## Ru solute in Co at 550 K
ML-r2SCAN results
free energy of grain boundary segregation: -0.23 eV